Estimates, from a fitted model

For each compound: ML-estimated melting temperature T_m [kelvins]; ML-estimated volume per atom [Å³]; ML-estimated formation enthalpy [eV/atom]; ML-estimated Young's modulus E [GPa]; ML-estimated shear modulus G [GPa]
PbS2 | 1021 23.6 -0.36 63 24.9
PrBO3 | 1829 12.10 -3.40 140 55
HgC4O8H6 | 413 10.62 -0.84 19.6 7.6
Ni3Sc2KF13 | 1372 13.15 -3.16 88 35.2
GdCaBr2Cl3 | 894 28.0 -2.48 32.2 12.3
AgCuSb2Se6 | 751 24.4 -0.19 37.6 14.5
LaCo3 | 1312 16.00 -0.10 79 27.9
B2Ni | 1679 7.75 -0.15 294 115
RhTa | 2579 15.37 -0.49 245 92
Lu2Se3O12 | 1110 14.75 -1.77 70 27.0
DyP3 | 1529 19.40 -0.89 113 46.0
Ru5Si3 | 2024 13.05 -0.48 281 104
MoCs2Br6 | 844 34.0 -1.39 16.0 6.3
Sc2Ca | 1268 30.2 -0.04 47.6 19.7
Ir2FeSb | 1642 15.00 -0.16 194 73
Mn2CdBr2Cl4 | 810 25.1 -1.38 27.4 10.8
HoO | 2876 13.78 -3.12 218 89
AlSb2 | 891 26.9 -0.16 73 29.0
Be2Sr3S5 | 1729 21.6 -1.92 85 34.7
F | 78.0 15.15 -0.22 8.9 3.52
C0.99B0.01 | 2280 5.84 -0.02 1065 494
IrCu2La2 | 1122 21.7 -0.40 61 21.4
CuMn3 | 1305 13.26 -0.02 151 59
CsSbI4 | 740 46.0 -0.80 14.7 5.8
RhErO | 2067 14.42 -2.19 182 71
RbTe2 | 800 40.3 -0.64 22.0 8.6
Ru0.92Rh0.08S1.96 | 1798 14.70 -0.68 295 123
MgNd2Se4 | 1665 27.1 -1.94 60 23.0
Ba3InClO4 | 1823 20.3 -2.70 80 31.3
Ag13Hf57 | 1857 21.3 -0.08 137 52
CaPt | 1833 21.4 -0.86 84 32.0
SmCeO3 | 2515 15.41 -3.81 157 59